Estimated by a model fitted to DFT

## rhombohedral Al2O3(01-12)/HfS3(001) interface
ML-predicted r2SCAN+rVV10 results
work of separation: 0.4 J/m²